Machine-learning estimates (not first-principles results)

[ML-r2SCAN+rVV10] Rb2LiNbS4 (Fddd): estimated bandgap = 2.65 eV
[ML-r2SCAN+rVV10 with HSE06 band edges] monoclinic As2Se3(010)/tetragonal Cu2CdGeSe4(001) stack: valence-band offset (film minus the substrate) = -0.83 eV
[ML-r2SCAN with hybrid band edges] Si covered by a-Hf0.7Y0.3O1.35N0.34 (remark: a learned potential made the glass; this method failed a lab check): conduction-band offset (insulator minus the semiconductor) = 1.30 eV
[ML-DFT-r2SCAN] Mo3Al4B2 (molybdenum aluminum boride) (Cmmm), (100) surface plane: surface energy γ = 2.05 J/m2
[ML-r2SCAN+rVV10 with HSE06 band edges] Re(10-10)/monolayer PtS2 contact (remark: this method failed a lab check): Φ_Bn = 1.82 eV
[an ML model of a dielectric-dependent hybrid + SOC] interface of KTaO3 with SrSn0.75Hf0.25O3 on SrZr0.25Ti0.75O3(001) (remark: this method failed a lab check): valence-band offset (first layer minus the second layer) = 0.44 eV
[ML-r2SCAN+rVV10 with HSE06 band edges] CdMn2S3 (cadmium manganese sulfide) (Pmmm), S_Mn center, in the growth regime where the defect forms most readily (remark: further charges may be stable): defect formation energy E^f for a mid-gap Fermi level = 1.88 eV
[ML-DFT-r2SCAN] Ti8BN4 (R-3m), (0001) surface: work function Φ = 4.73 eV
[ML-DFT-r2SCAN] Zr-Rh-Ru-Zn compound ZrRhRuZn (F-43m): shear elastic modulus = 70 GPa
[ML-r2SCAN with HSE06's shift] non-crystalline InGeTeS (atomic ratio In:Ge:Te:S = 16:53:15:16) (remark: a learned potential made the glass; this method failed a lab check): estimated Tauc gap = 0.34 eV
[ML-r2SCAN+rVV10 with HSE06 band edges] zinc-blende ZnTe(110)/tetragonal CaMoO4(001) stack: valence-band offset (film minus the substrate) = 3.51 eV
[ML-DFT-r2SCAN] Sr2AgGa3Al4 (P-4m2): ω_p = 4.05 eV